Machine-learning estimates, not calculations

Compound, Symmetry, System, Theory, Result
InGaZnO4, P2/m, "nearest-neighbor pair of a Sn_Ga substitution and substitutional beryllium on the gallium sublattice, an ordered alloy", ML-predicted HSE06, binding energy associated with Be_Ga(0) + Sn_Ga(+1) → Be_Ga–Sn_Ga(+1) 0.14 eV
wurtzite ZnO, -, sodium on the zinc site next to sodium on the zinc site, estimated HSE06, binding energy in the neutral charge state -0.07 eV